Machine-learning estimates for possibly hypothetical materials (not first-principles results).

Calculations on a neutral O vacancy defect in V₄In₃Ga₃O₁₉ (P6₃/mmc) (O-rich) with ML-r2SCAN+U yield an energy of formation of 3.92 eV.